YCrTaO6 (P42nm)
functional: ML-r2SCAN+U
energy offset ΔE to the next same-spin valence band: 0.003 eV

Cr₂Li₂O₈Ra (I2₁2₁2₁)
functional: ML-r2SCAN shifted to the HSE06 gap
threshold energy for direct absorption of 1 per micrometer: 4.22 eV

Ba₂La₂O₅ (P4₂/m)
functional: ML-r2SCAN+U
maximum polar LO phonon wavenumber: 525 cm⁻¹

CaGa₂HfPt₄Sb (Cm)
functional: ML-r2SCAN
energy of the lowest plasmon mode: 14.2 eV

Cu₂Ga₂HO₇P (Cmcm)
functional: ML-r2SCAN with spin–orbit coupling
r²SCAN bandgap including SOC: 1.64 eV

CdLi₆O₄ (P6₃mc)
functional: ML-r2SCAN
average phonon frequency: 387 cm⁻¹

AlMn₂Nb (Pm)
functional: ML-r2SCAN
magnetization M: 0.176 Bohr magnetons per atom

AuIn₁₆Na₂SiY₂ (P2₁/m)
functional: ML-r2SCAN
ωp,min: 2.95 eV

Ga₁₀LaPd₆Y₃ (Pm)
functional: ML-r2SCAN
interconnect figure of merit ρλ: 18.5 ×10⁻¹⁶ Ω m²

Bi₂GaSr₂ (Cmc2₁)
functional: ML-r2SCAN+rVV10
ρ0λ along the best axis: 27.5 ×10⁻¹⁶ Ω m²

Lu2SeS2 (Immm)
functional: ML-r2SCAN+rVV10 shifted to the HSE06 gap
refractive index n (λ = 589 nm): 2.60

non-crystalline (HfO₂)₀.₆₁₆(Al₂O₃)₀.₁₆₃(SiO₂)₀.₂₂₁
functional: ML-r2SCAN with HSE06's shift
remark: a learned potential made the glass; this method failed a lab check
n(633 nm): 1.880

Ca₂S₁₂Si₄Zr (P-42m), at 300 K
functional: ML-r2SCAN
four-phonon share of heat-carrying phonon scattering in per cent: 18.0

B3PPdRu2Pt (P-6m2)
functional: ML-r2SCAN
interband imaginary permittivity ε″ at 1.5 eV: 21.7

CaSrNBr (R3m)
functional: ML-r2SCAN
square of the maximum thickness-mode electromechanical coupling factor: 1.93 %

CdH₂IIn (P2₁/m)
functional: ML-r2SCAN+rVV10
SOC-corrected cohesive energy: 2.08 eV/atom